Values estimated by a neural network for possibly hypothetical materials.

1. orthorhombic strontium rhenium carbide Sr$_2$ReC$_2$ (space group No. 62), (201) facet: ML-r²SCAN surface energy per unit area 0.9 J m-2
2. glassy As$_{11}$Te$_{68}$Se$_{21}$: ML-r2SCAN+rVV10 (remark: a learned potential made the glass) elastic modulus (E) 18 GPa
3. In$_{0.75}$Al$_{0.1875}$Ga$_{0.0625}$Sb/In$_{0.8125}$Al$_{0.0625}$Ga$_{0.125}$Sb heterojunction, pseudomorphic on Cd$_{0.625}$Mg$_{0.375}$Te(110): ML-HSE06 with spin–orbit coupling (remark: this method failed a lab check) CBM of In$_{0.8125}$Al$_{0.0625}$Ga$_{0.125}$Sb relative to In$_{0.75}$Al$_{0.1875}$Ga$_{0.0625}$Sb -0.1 eV
4. glassy 76.2SnO$_2$·18ZnO·5.8Ga$_2$O$_3$: ML-r²SCAN (remark: a learned potential made the glass) static k value 14
5. MgS/ZnS0.4375Te0.5625 on ZnSe(001): ML-HSE06 with spin–orbit coupling (remark: this method failed a lab check) CBM of ZnS$_{0.4375}$Te$_{0.5625}$ relative to MgS -0.2 eV
6. tetragonal PaGeTe (space group No. 139): ML-r2SCAN+rVV10 formation energy per atom -0.8 eV/atom
7. largely disordered AuTi/Al$_2$O$_3$, interfacial oxygen 7 nm⁻²: ML-r²SCAN (remark: a learned potential made the glass; this method failed a lab check) EWF 4.5 eV
8. Hg$_{0.1875}$Zn$_{0.25}$Cd$_{0.4375}$Mg$_{0.125}$Te/CdTe heterojunction, pseudomorphic on CdTe(001): ML-HSE06 with spin–orbit coupling (remark: this method failed a lab check) VBM of Hg$_{0.1875}$Zn$_{0.25}$Cd$_{0.4375}$Mg$_{0.125}$Te relative to CdTe 0.1 eV
9. glassy Ge$_{37}$Sb$_{23}$Te$_{40}$: ML-r2SCAN+rVV10 (remark: a learned potential made the glass) volumetric mass density 5.7 g cm⁻³
10. orthorhombic Mg$_2$NiCuGa$_4$ intermetallic (space group No. 38), (111) facet: ML-r²SCAN surface energy per unit area 1.1 J m-2
11. GeCdSe2 (space group R3m): ML-r2SCAN+rVV10 formation energy per atom -0.4 eV/atom
12. TiTc(110) on a fcc Co(111) substrate: ML-r2SCAN+rVV10 (remark: this method failed a lab check) ideal work of separation (W$_{sep}$) 5.1 J m-2
13. SiGe (Ge fraction 0.5)/SiGe (Ge fraction 0.375) heterojunction, pseudomorphic on Ge(001): ML-HSE06 with spin–orbit coupling (remark: this method failed a lab check) CBM of Si$_{0.625}$Ge$_{0.375}$ relative to Si$_{0.5}$Ge$_{0.5}$ -0.1 eV
14. monoclinic barium calcium molybdenum oxide Ba$_3$CaMo$_2$O$_9$ (space group No. 5), absolute temperature 300 K: ML-r2SCAN+U κ$_L$ (isotopically pure) 2.2 W/mK
15. Bi$_2$SiO$_5$(110)/In$_4$Se$_3$(010) stack: ML-r2SCAN+rVV10 with HSE06 band edges VBM of Bi$_2$SiO$_5$ relative to In$_4$Se$_3$ -2.6 eV
16. amorphous Si95P5 oxide: ML-r²SCAN (remark: a learned potential made the glass) static k value 3.8